ML-r²SCAN predicts that AuLu3O6 in P-1 has a mean electron mass of 1.9 m_e.
ML-r2SCAN+rVV10 gives NpIBr6 in C2/m a mean electron mass of 6 m_e.
ML-r²SCAN gives Na<sub>4</sub>AgGePt<sub>2</sub>F<sub>15</sub> in No. 2 a mean electron mass of 4 m_e.
ML-r²SCAN predicts that Cs<sub>3</sub>Y<sub>2</sub>V<sub>3</sub>Te<sub>4</sub>O<sub>20</sub> in No. 1 has a mean electron mass of 9 m_e.
ML-r2SCAN+U predicts that Na2Co(CO3)2 in P-1 has a mean electron mass of 21 m_e.
ML-r2SCAN+rVV10 predicts that Zn<sub>15</sub>H<sub>16</sub>ClNO in No. 8 has a mean electron mass of 0.6 m_e.
ML-r²SCAN predicts that Ba<sub>5</sub>Sr<sub>10</sub>Te<sub>9</sub>Se<sub>6</sub> in No. 38 has a mean electron mass of 0.4 m_e.
ML-r2SCAN+rVV10 gives Cs<sub>2</sub>CaPb<sub>3</sub>S<sub>8</sub> in No. 19 a mean electron mass of 0.6 m_e.
ML-r2SCAN+rVV10 gives CdBeGe2As4 in I-4 a mean electron mass of 0.16 m_e.
ML-r2SCAN+U predicts that W2O2(AsO4)(As2O7) in P21/c has a mean electron mass of 3 m_e.
ML-r2SCAN+rVV10 predicts that K<sub>5</sub>Cl<sub>3</sub>Br<sub>2</sub> in No. 12 has a mean electron mass of 0.4 m_e.
ML-r²SCAN predicts that CaZnOTe in No. 36 has a mean electron mass of 0.27 m_e.
ML-HSE06 with spin-orbit coupling where it matters, over all directions gives BaCuSnO4 in Cm a mean electron mass of 1.5 m_e.
ML-r2SCAN+rVV10 gives PrIn2Cl5 in Pnma a mean electron mass of 1.0 m_e.
ML-r²SCAN gives BeSe in No. 59 a mean electron mass of 0.4 m_e.
ML-r2SCAN+rVV10 predicts that KTlIn4I6 in Pca21 has a mean electron mass of 0.4 m_e.
ML-HSE06 with spin-orbit coupling where it matters, over all directions predicts that YZnH<sub>2</sub>NCl<sub>4</sub> in No. 2 (carriers: electrons) has a mean electron mass of 1.1 m_e.
ML-r²SCAN gives Na<sub>2</sub>CaSi<sub>5</sub>O<sub>12</sub> in No. 201 a mean electron mass of 0.5 m_e.
ML-r2SCAN+U gives Sr2MnMoO6 in I4/m a mean electron mass of 1.5 m_e.
ML-r2SCAN+U predicts that Ca<sub>5</sub>PbLa<sub>2</sub>Fe<sub>4</sub>O<sub>15</sub> in No. 9 has a mean electron mass of 12 m_e.
ML-r²SCAN predicts that MgNiPt<sub>3</sub>O<sub>8</sub> in No. 2 has a mean electron mass of 2.1 m_e.
ML-r²SCAN predicts that AgSbF<sub>6</sub> in No. 163 has a mean electron mass of 0.6 m_e.
ML-r2SCAN+rVV10 predicts that Au<sub>2</sub>GeS<sub>3</sub> in No. 36 has a mean electron mass of 0.5 m_e.
ML-HSE06 with spin-orbit coupling where it matters, over all directions gives Ga<sub>7</sub>GeN<sub>8</sub> in No. 8 (carriers: electrons) a mean electron mass of 0.3 m_e.